Calculated results with some random noise added

Calculations on the complex formed by interstitial hydrogen and interstitial hydrogen in zircon-type ZrSiO4 with approximate HSE06 yield a complex binding energy (E_F = E_v + E_g/2, positive = bound) of -0.08 eV.
With approximate HSE06, we obtain for the complex formed by a niobium dopant on a hafnium site and a sulfur dopant on an oxygen site in monoclinic hafnia (P2_1/c, no. 14) (remark: a level of Nb_Hf–S_O may be missing) a complex binding energy (Nb(Hf)^{1+} + S(O)^{4+} -> (Nb(Hf)-S(O))^{5+}, positive = bound) of -0.93 eV.
With approximate HSE06, we obtain for a nitrogen dopant on an oxygen site in bixbyite indium(III) oxide (Ia-3, no. 206) a (3+/2+) level relative to the valence band maximum of 1.67 eV.
Calculations on the complex formed by a magnesium dopant on an aluminum site and a nitrogen dopant on an oxygen site in theta-aluminum oxide with approximate HSE06 yield a complex binding energy (Mg(Al)^{1-} + N(O)^{0} -> (Mg(Al)-N(O))^{1-}, positive = bound) of -0.13 eV.
Calculations on the complex formed by a sulfur dopant on an oxygen site and a zinc dopant on a gallium site in monoclinic gallium(III) oxide with approximate HSE06 (remark: S_O(+4) may not be converged; the host may rearrange around S_O(+4)) yield a complex binding energy (S(O)^{4+} + Zn(Ga)^{1-} -> (S(O)-Zn(Ga))^{3+}, positive = bound) of 2.2 eV.
With approximate HSE06, we obtain for the complex formed by a carbon dopant on a silicon site and a gallium dopant on a silicon site in alpha-quartz silica (remark: the host may rearrange around C_Si–Ga_Si(+1)) a (1+/0) level's depth below the conduction band minimum of 7.22 eV.
With approximate HSE06, we obtain for a hafnium dopant on a germanium site in alpha-quartz germania a (1+/0) level relative to the valence band maximum of -0.09 eV.
Calculations on the complex formed by gold at a substitutional site and interstitial sodium in Si (silicon) with approximate HSE06 yield a complex binding energy (neutral pair from neutral constituents, positive = bound) of 0.9 eV.
Calculations on the complex formed by a zinc dopant on an aluminum site and a nitrogen-site vacancy in AlN (aluminum nitride) with approximate HSE06 yield a complex binding energy (Zn(Al)^{1-} + V(N)^{1-} -> (Zn(Al)-V(N))^{2-}, positive = bound) of 0.14 eV.
Calculations on the complex formed by a hafnium-site vacancy and interstitial hydrogen in zircon-type hafnium silicate with approximate HSE06 (remark: the host may rearrange around v_Hf–H_i(+1)) yield a (1+/1-) level relative to the valence band maximum of 1.57 eV.
With approximate HSE06, we obtain for Ca migration by the interstitial mechanism in ZnO (P63mc) (wurtzite, charge +2) (remark: In r2SCAN a form with the displaced host atom further from the guest, or the host further rearranged, lies up to 0.3 eV below the lowest compact form) a ΔE_m for migration in the (0 0 1) plane of 0.34 eV.
Calculations on F on O's site next to Sc on Zr's site in monoclinic ZrO2 (P21/c) with approximate HSE06 yield a complex binding energy (F(O)^{1+} + Sc(Zr)^{1-} -> (F(O)-Sc(Zr))^{0}, positive = bound) of 0.21 eV.
With approximate HSE06, we obtain for Cl on S's site next to a vacancy of S in 2H-MoS2 (P63/mmc) a complex binding energy (n-type limit, E_F = E_c, positive = bound) of 0.6 eV.
Calculations on Al on Sc's site next to F on O's site in cubic Sc2O3 (Ia-3) with approximate HSE06 yield a complex binding energy (E_F = E_v + E_g/2, positive = bound) of 0.07 eV.
With approximate HSE06, we obtain for the complex formed by a sulfur dopant on a carbon site and a sulfur dopant on a carbon site in 4H-silicon carbide (P6_3mc, no. 186) (remark: S_C–S_C(+4) may not be converged) a (4+/3+) level relative to the valence band maximum of 1.91 eV.
With approximate r2SCAN, we obtain for interstitial gallium diffusion in zinc-blende boron nitride (F-43m, no. 216) (1+ charge state) a migration barrier in all three dimensions of 4.81 eV.